crystal & theory & remark & result \\
\hline
β-AlGaO3/β-Al0.75In0.5Ga0.75O3 on β-Al0.75In0.5Ga0.75O3(−201) & an ML model of a dielectric-dependent hybrid + spin-orbit coupling & this method failed a lab check & conduction-band offset (β-Al0.75In0.5Ga0.75O3 minus β-AlGaO3) -0.46 eV \\
SrZrxSn1−xO3 (x = 0.75)/sodium antimonate heterostructure on a (001) SrTiO3 substrate & an ML model of a dielectric-dependent hybrid + spin-orbit coupling & this method failed a lab check & conduction-band offset (NaSbO3 minus SrZr0.75Sn0.25O3) -3.48 eV \\
strontium titanate/BaxSr1−xGeO3 (x = 0.5) heterostructure on a (001) Y0.5Bi0.5Al0.25Sc0.75O3 substrate & an ML model of a dielectric-dependent hybrid + spin-orbit coupling & this method failed a lab check & conduction-band offset (Ba0.5Sr0.5GeO3 minus SrTiO3) -1.82 eV \\
lanthanum yttrium oxide/Ba0.5Pb0.5Zr0.5Ge0.5O3 heterostructure on a (001) YInO3 substrate & an ML model of a dielectric-dependent hybrid + spin-orbit coupling & this method failed a lab check & conduction-band offset (Ba0.5Pb0.5Zr0.5Ge0.5O3 minus LaYO3) -2.14 eV \\
β-Al0.75In0.5Ga0.75O3/β-Ga2O3 on β-Al0.5Ga1.5O3(−201) & an ML model of a dielectric-dependent hybrid + spin-orbit coupling & this method failed a lab check & conduction-band offset (β-Ga2O3 minus β-Al0.75In0.5Ga0.75O3) -0.14 eV \\
β-Al0.25In0.25Ga1.5O3/β-AlInxGa1−xO3 (x = 0.25) heterostructure on a (−201) β-Al0.25In0.5Ga1.25O3 substrate & an ML model of a dielectric-dependent hybrid + spin-orbit coupling & this method failed a lab check & conduction-band offset (β-AlIn0.25Ga0.75O3 minus β-Al0.25In0.25Ga1.5O3) 0.46 eV \\
BaTiO3/Ba0.5Pb0.5HfO3 on PbTiO3(001) & an ML model of a dielectric-dependent hybrid + spin-orbit coupling & this method failed a lab check & conduction-band offset (Ba0.5Pb0.5HfO3 minus BaTiO3) 0.95 eV \\
PbTiO3/SrZr0.75Hf0.25O3 on KTaO3(001) & an ML model of a dielectric-dependent hybrid + spin-orbit coupling & this method failed a lab check & conduction-band offset (SrZr0.75Hf0.25O3 minus PbTiO3) 2.09 eV \\